# Predictions of a model fitted to DFT for possibly hypothetical materials

Crystal	Symmetry	System	Method	Remark	Result
Mg2Zr4Nb3In6Cu	P2/m	-	ML-r²SCAN	-	shear modulus of elasticity 53 GPa
Rh1 S6 Sc3	C2/c	V_Rh	ML-r²SCAN+rVV10 with HSE06 band edges	further charges may be stable	(−/0) level relative to the valence band maximum 0.5 eV
Co3 Ru4 Ta1	P-6m2	(10-11) face	ML-r²SCAN	-	electron work function 4.6 eV
amorphous B0.9P0.1O1.6 on monolayer MoSe2	-	-	ML-r²SCAN with hybrid band edges	a learned potential made the glass; this method failed a lab check	electron barrier from MoSe2 into B0.9P0.1O1.6 3.1 eV